Surrogate-model predictions

When ZrPtGe(001)/TiO2(101) [I41/amd] is calculated with ML-estimated r2SCAN+rVV10 (remark: this method failed a lab check: work of separation), the W_sep is 1.12 J/m^2.